Estimated by a model fitted to DFT

We ran ML-r²SCAN+rVV10 on TaSi<sub>2</sub> (0001) (P6<sub>4</sub>22) on MgGeP<sub>2</sub> (110) (I-42d) (remark: this method failed a lab check: work of separation) and found that its work of separation is 1.9 J/m2.

We ran ML-r²SCAN+rVV10 on BeO (11-20) (P6<sub>3</sub>mc) on CaCl<sub>2</sub> (100) (Pnnm) and found that its work of separation is 0.3 J/m2.

We ran ML-r²SCAN+rVV10 on YSi<sub>2</sub> (11-20) (P6/mmm) on WC (10-11) (P-6m2) and found that its work of separation is 3.1 J/m2.

We ran ML-r²SCAN+rVV10 on R-3c Ti2O3(01-12) on P-3m1 SiTe2(01-11) and found that its work of separation is 1 J/m2.

When LaNi<sub>2</sub> (111) (Fd-3m) on WN (0001) (P-6m2) is calculated with ML-r²SCAN+rVV10, the work of separation is 4.2 J/m2.

When NdGa<sub>2</sub> (10-12) (P6/mmm) on LaPt<sub>2</sub> (100) (Fd-3m) is calculated with ML-r²SCAN+rVV10, the work of separation is 2.7 J/m2.

When CoSi<sub>2</sub> (110) (Fm-3m) on GeSb<sub>2</sub>Te<sub>4</sub> (0001) (R-3m) is calculated with ML-r²SCAN+rVV10 (remark: this method failed a lab check: work of separation), the work of separation is 0.9 J/m2.

When P63/mmc MnSb(10-10) on F-43m BN(110) is calculated with ML-r²SCAN+rVV10 (remark: this method failed a lab check: work of separation), the work of separation is 0.4 J/m2.

We ran ML-r²SCAN+rVV10 on Fm-3m K2SnCl6(110) on F-43m ZnSe(110) and found that its work of separation is 0.2 J/m2.

We ran ML-r²SCAN+rVV10 on Nb<sub>3</sub>Ge (100) (Pm-3n) on CuSe<sub>2</sub> (010) (Pnnm) and found that its work of separation is 3.3 J/m2.

We ran ML-r²SCAN+rVV10 on WB<sub>2</sub> (0001) (P6<sub>3</sub>/mmc) on K<sub>2</sub>Se (111) (Fm-3m) (remark: this method failed a lab check: work of separation) and found that its work of separation is 0.5 J/m2.

We ran ML-r²SCAN+rVV10 on the Ce (001)/Y<sub>2</sub>Si<sub>2</sub>O<sub>7</sub> (110) (thortveitite type) interface (remark: this method failed a lab check: a work of adhesion's change between two substrates) and found that its work of separation is 1.3 J/m2.

When IrSi (101) (Pnma) on YMg (110) (Pm-3m) is calculated with ML-r²SCAN+rVV10, the work of separation is 3.2 J/m2.

When RuO<sub>2</sub> (100) (P4<sub>2</sub>/mnm) on MnPt (110) (P4/mmm) is calculated with ML-r²SCAN+rVV10, the work of separation is 2.7 J/m2.

We ran ML-r²SCAN+rVV10 on TlInSe<sub>2</sub> (100) (I4/mcm) on RbLuSe<sub>2</sub> (0001) (R-3m) and found that its work of separation is 0.3 J/m2.

We ran ML-r²SCAN+rVV10 on YPd<sub>3</sub> (110) (Pm-3m) on Ge (110) (Fd-3m) (remark: this method failed a lab check: work of separation) and found that its work of separation is 3 J/m2.

We ran ML-r²SCAN+rVV10 on Pt<sub>2</sub>Ge<sub>3</sub> (001) (Pnma) on In (001) (I4/mmm) and found that its work of separation is 1.6 J/m2.

When R-3m TlBiS2(0001) on I-42d CuInSe2(110) is calculated with ML-r²SCAN+rVV10, the work of separation is 0.2 J/m2.

When the TiN (001)/SnO<sub>2</sub> (110) (rutile type) interface is calculated with ML-r²SCAN+rVV10 (remark: this method failed a lab check: a work of adhesion's change between two substrates), the work of separation is 2.1 J/m2.

When NbP (001) (I4<sub>1</sub>md) on MoO<sub>2</sub> (001) (P4<sub>2</sub>/mnm) is calculated with ML-r²SCAN+rVV10, the work of separation is 3.7 J/m2.

When the Pt (001)/YOF (0001) (rhombohedral oxyfluoride type) interface is calculated with ML-r²SCAN+rVV10 (remark: this method failed a lab check: a work of adhesion's change between two substrates), the work of separation is 0.5 J/m2.

When Cd (10-10) (P6<sub>3</sub>/mmc) on ScAl<sub>3</sub> (110) (Pm-3m) is calculated with ML-r²SCAN+rVV10, the work of separation is 1.9 J/m2.

We ran ML-r²SCAN+rVV10 on Cs<sub>2</sub>TeCl<sub>6</sub> (110) (Fm-3m) on Cu<sub>2</sub>GeS<sub>3</sub> (010) (Cc) and found that its work of separation is 0.3 J/m2.

When CuAu (001) (P4/mmm) on BaZnF<sub>4</sub> (010) (Cmc2<sub>1</sub>) is calculated with ML-r²SCAN+rVV10 (remark: this method failed a lab check: work of separation), the work of separation is 0.6 J/m2.